## MgGa2SiAs4 (space group I-42m), Al on Si's site
ML-r2SCAN with HSE06 band edges results
remark: further charges may be stable
(0/-1) CTL above the VBM: 0.0 eV

## silver niobate/PbHf₀.₅Ti₀.₅O₃ interface, strained to SrTiO₃ (001)
an ML model of a dielectric-dependent hybrid + SOC results
remark: this method failed a lab check
valence band offset (AgNbO₃ relative to PbHf₀.₅Ti₀.₅O₃): -0.1 eV